Values estimated by a neural network for possibly hypothetical materials (not calculations).

Fe2MgAl (P1); ML-r2SCAN meta-GGA (remark: without LO-TO splitting); maximum zone-center phonon frequency (no LO-TO splitting) 372 cm^-1
RbSmPdO3 (C2/m); ML-HSE06 hybrid DFT (remark: 4f levels left out); estimated E_g 2.2 eV
WNiSi2 (Cm); ML-r2SCAN meta-GGA; ΔH_f -0.3 eV atom⁻¹
GaTaO4 (C2/m); ML-HSE06 hybrid DFT; static relative permittivity 14
Th5CoSb3 (P63/mcm); ML-DFT (PBEsol); room-temperature resistivity 83 μΩ cm
ZrSiO4 (I41/amd), Al on Zr's site, in the growth that favours it most; ML-r2SCAN with HSE06 band edges (remark: further charges may be stable); defect formation energy with E_F halfway between the VBM and CBM 2.0 eV
VPd7 (I4/mmm); ML-r2SCAN meta-GGA; K_0 185 GPa
non-crystalline As30Pb12Se36Te22; ML-r2SCAN+rVV10 (remark: a learned potential made the glass); mass density 5.3 g/cc
Li3AgPa2Nb2O12 (Pn-3); ML-HSE06 hybrid DFT; clamped-ion dielectric permittivity ε(∞) 4.5
RbZrCrF7 (Cmcm); ML-r2SCAN+U; conduction-band effective mass 11 m₀
ZrPd2P2 (P4/nmm); ML-r2SCAN meta-GGA; ω_p 3.5 eV
BaHf0.5Ti0.5O3/La0.5Y0.5LuO3 on BaHf0.5Ti0.5O3(001); an ML model of a dielectric-dependent hybrid+SOC (remark: this method failed a lab check); CBO (La0.5Y0.5LuO3 − BaHf0.5Ti0.5O3) 2.8 eV
non-crystalline Al0.51Hf0.19Ti0.16La0.14O1.675; ML-r2SCAN+rVV10 (remark: a learned potential made the glass); E-modulus 129 GPa
Ta2CdH38C22O12 (P222); ML-r2SCAN meta-GGA; static relative permittivity 4.2
BaSn5O11 (P2_1/c), Sn monovacancy (VSn), in the growth regime where the defect forms most readily; ML-r2SCAN with HSE06 band edges (remark: further charges may be stable); defect formation energy with E_F halfway between the VBM and CBM 7.2 eV
a-SiO2/(Rb,Pa)O_x/a-HfO2 (Rb:Pa = 50:50 in the interlayer); ML-r2SCAN meta-GGA (remark: a learned potential made the glass; this method failed a lab check; the HfO2 is largely crystalline); gate threshold voltage shift -0.96 V